Within ML-DD-RSH-CAM, O vacancy in C13H13BrO4S in P-1 (remark: further charges may be stable) is found to have a donor level (+/0) above Ev of 0.9 eV.
Antisite tellurium on the sulfur sublattice in Mg₂Cd₂TeS₃ in C2, #5 was studied in ML-r²SCAN+rVV10 with HSE06 band edges (remark: further charges may be stable), where its donor level (+/0) above Ev equals 0.2 eV.
Within ML-hybrid DFT (HSE06), antisite thallium on the sulfur sublattice in Nb₃Tl₃Cu₆PbS₁₃ in Ama2, #40 (remark: further charges may be stable) is found to have a donor level (+/0) above Ev of 1.6 eV.
Within ML-hybrid DFT (HSE06), indium at the tellurium position in Mg₃TeSe₂ in Cc, #9 (remark: further charges may be stable) is found to have a donor level (+/0) above Ev of 1.8 eV.
Antisite indium on the aluminum sublattice in Sr₂InAlS₅ in Cmc2₁, #36 was studied in ML-hybrid DFT (HSE06) (remark: further charges may be stable), where its donor level (+/0) above Ev equals 0.2 eV.
Interstitial H in SrCaSn in C2 was studied in ML-r²SCAN with HSE06 band edges (remark: further charges may be stable), where its donor level (+/0) above Ev equals 0.2 eV.
Within ML-r²SCAN with HSE06 band edges, interstitial oxygen in Hf₂Sn₃Pd₂Pb₃O₂₀ in P6₃/m, #176 (remark: further charges may be stable) is found to have a donor level (+/0) above Ev of 1.1 eV.
Within ML-DD-RSH-CAM, Nd on Sr's site in Sr6ZrO8 in Fm-3m (remark: further charges may be stable; 4f levels left out) is found to have a donor level (+/0) above Ev of 6.4 eV.
P on W's site in W3P2Se4 in P-6m2 was studied in ML-DD-RSH-CAM (remark: further charges may be stable), where its donor level (+/0) above Ev equals 0.4 eV.
Interstitial osmium in Os₅Ga₂Si₆ in I4₁22, #98 was studied in ML-r²SCAN+rVV10 with HSE06 band edges (remark: further charges may be stable), where its donor level (+/0) above Ev equals 0.5 eV.
As on S's site in C8H6BrNS2 in P21 was studied in ML-r²SCAN with HSE06 band edges (remark: further charges may be stable), where its donor level (+/0) above Ev equals 0.5 eV.
Within ML-r²SCAN with HSE06 band edges, F vacancy in BaPF7 in Pa-3 (remark: further charges may be stable) is found to have a donor level (+/0) above Ev of 5.6 eV.
Within ML-hybrid DFT (HSE06), the oxygen vacancy in Mg₂SiO₄ in I4/mmm, #139 (remark: further charges may be stable) is found to have a donor level (+/0) above Ev of 3.8 eV.
The lanthanum vacancy in La₂AlP₃ in C2/c, #15 was studied in ML-r²SCAN with HSE06 band edges (remark: further charges may be stable), where its donor level (+/0) above Ev equals 0.5 eV.
Within ML-DD-RSH-CAM, antimony at the molybdenum position in La₂MoO₆ in P-3c1, #165 (remark: further charges may be stable) is found to have a donor level (+/0) above Ev of 1.3 eV.
Carbon at the nitrogen position in MgB₉N in R-3m, #166 was studied in ML-r²SCAN with HSE06 band edges (remark: further charges may be stable), where its donor level (+/0) above Ev equals 0.3 eV.